amorphous In80Sn16W4 oxide by ML-r²SCAN+rVV10 (remark: a learned potential made the glass) → tensile modulus 108 GPa
a-Ta0.29Sb0.44Se0.27 by ML-r²SCAN+rVV10 (remark: a learned potential made the glass) → tensile modulus 49 GPa
a-P0.54H0.46 (2.508 g/cc) by ML-r²SCAN+rVV10 (remark: a learned potential made the glass) → tensile modulus 117 GPa
amorphous In69Si23Mg8 oxide by ML-r²SCAN+rVV10 (remark: a learned potential made the glass) → tensile modulus 99 GPa
a-Al0.58W0.3Zr0.12O2.01 by ML-r²SCAN+rVV10 (remark: a learned potential made the glass) → tensile modulus 90 GPa
amorphous Ta59Al28Ge13 oxide by ML-r²SCAN+rVV10 (remark: a learned potential made the glass) → tensile modulus 93 GPa
a-Ga0.59B0.29Ca0.12O1.44 by ML-r²SCAN+rVV10 (remark: a learned potential made the glass) → tensile modulus 82 GPa
a-Hf0.55Ti0.25Nb0.13Si0.07O2.06 by ML-r²SCAN+rVV10 (remark: a learned potential made the glass) → tensile modulus 126 GPa
a-Si–C (69 at.% Si and 31 at.% C, 2.515 g/cc) by ML-r²SCAN+rVV10 (remark: a learned potential made the glass) → tensile modulus 171 GPa
amorphous Ni78Zr16B6 by ML-DFT-r2SCAN (remark: a learned potential made the glass; the modulus is about 15% above a fully relaxed glass's) → tensile modulus 120 GPa
amorphous W0.77Al0.23 alloy by ML-DFT-r2SCAN (remark: a learned potential made the glass; the modulus is about 15% above a fully relaxed glass's) → tensile modulus 215 GPa
a-W0.44Ir0.07Mo0.06B0.43 by ML-DFT-r2SCAN (remark: a learned potential made the glass; the modulus is about 15% above a fully relaxed glass's) → tensile modulus 287 GPa
a-Si0.68P0.32 (2.215 g/cc) by ML-r²SCAN+rVV10 (remark: a learned potential made the glass) → tensile modulus 95 GPa
a-Nb0.67Y0.33O2.17 by ML-r²SCAN+rVV10 (remark: a learned potential made the glass) → tensile modulus 86 GPa
a-As0.13S0.87 by ML-r²SCAN+rVV10 (remark: a learned potential made the glass) → tensile modulus 11 GPa
a-Al0.49Zr0.28Hf0.23O1.75 by ML-r²SCAN+rVV10 (remark: a learned potential made the glass) → tensile modulus 148 GPa
amorphous Zn83W11In6 oxide by ML-r²SCAN+rVV10 (remark: a learned potential made the glass) → tensile modulus 85 GPa
a-Hf0.42Sn0.3Ge0.28O2 by ML-r²SCAN+rVV10 (remark: a learned potential made the glass) → tensile modulus 116 GPa
amorphous Co0.62Fe0.12Zr0.11B0.15 alloy by ML-DFT-r2SCAN (remark: a learned potential made the glass; the modulus is about 15% above a fully relaxed glass's) → tensile modulus 157 GPa
amorphous Ge10Ga12Te78 by ML-r²SCAN+rVV10 (remark: a learned potential made the glass) → tensile modulus 21 GPa
amorphous Si70H23N7 at 2.355 g/cm³ by ML-r²SCAN+rVV10 (remark: a learned potential made the glass) → tensile modulus 107 GPa
amorphous Ge39H29Ni32 at 2.251 g/cm³ by ML-r²SCAN+rVV10 (remark: a learned potential made the glass) → tensile modulus 94 GPa
a-Sn0.48Ge0.36Sb0.12Se0.04 by ML-r²SCAN+rVV10 (remark: a learned potential made the glass) → tensile modulus 52 GPa
a-Ge0.3Se0.38S0.32 by ML-r²SCAN+rVV10 (remark: a learned potential made the glass) → tensile modulus 14 GPa
a-Hf0.57Si0.32Zr0.07Al0.04O1.98 by ML-r²SCAN+rVV10 (remark: a learned potential made the glass) → tensile modulus 114 GPa
a-La0.73Zn0.27O1.36 by ML-r²SCAN+rVV10 (remark: a learned potential made the glass) → tensile modulus 78 GPa
a-Nb0.63La0.37O2.13 by ML-r²SCAN+rVV10 (remark: a learned potential made the glass) → tensile modulus 74 GPa
amorphous N53Co41H6 at 2.869 g/cm³ by ML-r²SCAN+rVV10 (remark: a learned potential made the glass) → tensile modulus 250 GPa
amorphous aluminum lanthanum oxynitride (La/(Al+La) = 0.25, N/(N+O) = 0.17) by ML-r²SCAN+rVV10 (remark: a learned potential made the glass) → tensile modulus 123 GPa
a-In0.63Sn0.28Al0.09O1.64 by ML-r²SCAN+rVV10 (remark: a learned potential made the glass) → tensile modulus 116 GPa
amorphous Ni94Si6 oxide by ML-r²SCAN+rVV10 (remark: a learned potential made the glass) → tensile modulus 102 GPa
a-Zr0.4La0.24Ti0.19Hf0.17O1.88 by ML-r²SCAN+rVV10 (remark: a learned potential made the glass) → tensile modulus 118 GPa